Machine-learning estimates, not calculations

With surrogate HSE06, we obtain for Sc substituting for Hf directly beside the Mn_Hf substitutional defect in ferroelectric orthorhombic HfO2 a binding energy (Fermi level at mid-gap) of -0.07 eV.
With ML-predicted HSE06, we obtain for a nearest-neighbor pair of substitutional Pt on the Si sublattice and a Ge_Si substitution in diamond cubic Si (Fd-3m) an association energy for Ge_Si(0) + Pt_Si(+1) → Ge_Si–Pt_Si(+1) of 0.06 eV.
Calculations on substitutional Sc on the C sublattice diffusing with a C vacancy [+3] in SiC (4H) with ML-predicted r2SCAN yield a migration barrier of 4.79 eV.